Surrogate-model predictions

litharge-type SnO, interstitial Be atoms with charge 0 by ML-r2SCAN → migration barrier 0.83 eV
beta-Ga2O3 in C2/m, one Sb atom in place of a host Ga atom next to interstitial Ni by ML-predicted HSE06 (remark: shallow levels aren't counted) → ε(+3/+2) above the valence band maximum 2.25 eV